# A fitted model's guesses for known or invented materials

ML-r2SCAN+rVV10 run on Ir (111)/OsB2 (210) stack (remark: this method failed a lab check) finished: work of separation = 3.9 J/m²
ML-r2SCAN+rVV10 run on Tl (0001)/SrMoO4 (112) stack (remark: this method failed a lab check) finished: work of separation = 0.4 J/m²